Estimates for ideal, clean interfaces

formula & method & remark & work of separation [J/m²] \\
\hline
I4/mmm In(101)/P$\bar{6}$m2 MoP(10$\bar{1}$0) interface & surrogate r2SCAN+rVV10 & - & 1.44 \\
I4/mmm MoSi$_{2}$(101)/R$\bar{3}$m Sb$_{2}$Te$_{2}$Se(0001) interface & surrogate r2SCAN+rVV10 & this method failed a lab check: work of separation & 0.67 \\
Pm$\bar{3}$m HoTl(110)/Pna2$_{1}$ CdP$_{2}$(110) interface & surrogate r2SCAN+rVV10 & this method failed a lab check: work of separation & 1.54 \\
Cmcm VB(111)/P$\bar{3}$m1 AgScSe$_{2}$(0001) interface & surrogate r2SCAN+rVV10 & this method failed a lab check: work of separation & 1.37 \\
P4/mmm FeNi(101)/Im$\bar{3}$m Mo(110) interface & surrogate r2SCAN+rVV10 & - & 4.95 \\
Pm-3m ScRh3(100) on Cmcm TiSi2(010) & surrogate r2SCAN+rVV10 & - & 5.3 \\
Pn$\bar{3}$m Ag$_{2}$O(100)/R$\bar{3}$c AlF$_{3}$(10$\bar{1}$4) interface & surrogate r2SCAN+rVV10 & - & 0.88 \\
P6/mmm SrAg5(0001) on P63/mmc Tm(0001) & surrogate r2SCAN+rVV10 & - & 2.56 \\
Fd-3m LaRu2(110) on Pm-3m Sr3BiN(110) & surrogate r2SCAN+rVV10 & this method failed a lab check: work of separation & 1.96 \\
R3m InSe(0001) on Ibam Ba2ZnSb2(011) & surrogate r2SCAN+rVV10 & - & 0.32 \\
P63/mmc Re(10-10) on P63/mmc Hf(10-11) & surrogate r2SCAN+rVV10 & - & 5.11 \\
P3$_{1}$21 GeO$_{2}$(10$\bar{1}$0)/I4$_{1}$/amd SrCu$_{2}$O$_{2}$(100) interface & surrogate r2SCAN+rVV10 & - & 1.53 \\
Fm-3m NbN(100) on P42/mnm V8N(100) & surrogate r2SCAN+rVV10 & - & 3.96 \\
P4$_{2}$/mnm IrO$_{2}$(110)/Fm$\bar{3}$m ThSe(100) interface & surrogate r2SCAN+rVV10 & - & 4.46 \\
Fm$\bar{3}$m TaN(100)/F$\bar{4}$3m NbRuSb(100) interface & surrogate r2SCAN+rVV10 & this method failed a lab check: work of separation & 2.38 \\
C2/c V$_{2}$Se$_{9}$(110)/Fm$\bar{3}$m SrO(100) interface & surrogate r2SCAN+rVV10 & - & 0.47 \\
I$\bar{4}$2m V$_{3}$S(110)/P4$_{2}$/mnm IrO$_{2}$(110) interface & surrogate r2SCAN+rVV10 & - & 4.11 \\
P63/mmc Be(0001) on R-3m B6As(01-12) & surrogate r2SCAN+rVV10 & this method failed a lab check: work of separation & 2.67 \\
P6$_{3}$/mmc Hf$_{2}$S(0001)/P6$_{3}$/mmc Na$_{3}$As(10$\bar{1}$0) interface & surrogate r2SCAN+rVV10 & this method failed a lab check: work of separation & 1.27 \\
Fm$\bar{3}$m Ag(100)/I4/mmm Rb$_{2}$HgO$_{2}$(101) interface & surrogate r2SCAN+rVV10 & this method failed a lab check: work of separation & 0.5 \\
P-3m1 Co2AlSi2(0001) on P63/mmc NiAs(10-11) & surrogate r2SCAN+rVV10 & - & 2.54 \\
CuAu(101)/VC(001) & surrogate r2SCAN+rVV10 & this method has passed no lab check, and failed one on pairs that react & 1.95 \\
I4$_{1}$md NbP(001)/Fm$\bar{3}$m Ag(100) interface & surrogate r2SCAN+rVV10 & - & 2.92 \\
Pn-3m Cu2O(111) on Pnma SnS(100) & surrogate r2SCAN+rVV10 & - & 0.85 \\
I$\bar{4}$2d CuInS$_{2}$(101)/C2/c ZnSiO$_{3}$(110) interface & surrogate r2SCAN+rVV10 & - & 0.77 \\
R$\bar{3}$m RbNdO$_{2}$(10$\bar{1}$4)/F$\bar{4}$3m ScAuSn(110) interface & surrogate r2SCAN+rVV10 & - & 1.04 \\
TiN(001)/MoO$_{3}$(100) & surrogate r2SCAN+rVV10 & this method failed a lab check: a work of adhesion's change between two substrates & 1.47 \\
I4/mmm TiH2(101) on P63/m Ti3Se4(10-10) & surrogate r2SCAN+rVV10 & - & 1.33 \\
Fd-3m YNi2(110) on P63/mmc LaSeF(0001) & surrogate r2SCAN+rVV10 & this method failed a lab check: work of separation & 1.88 \\
I4/m Hf5Te4(110) on Pm-3m ErMg(100) & surrogate r2SCAN+rVV10 & - & 1.72 \\
Rh(111)/Ti$_{2}$N(101) & surrogate r2SCAN+rVV10 & this method has passed no lab check, and failed one on pairs that react & 4.39 \\
R$\bar{3}$ Mo$_{3}$Te$_{4}$(01$\bar{1}$2)/Fd$\bar{3}$m Ca$_{2}$Ta$_{2}$O$_{7}$(110) interface & surrogate r2SCAN+rVV10 & this method failed a lab check: work of separation & 0.56 \\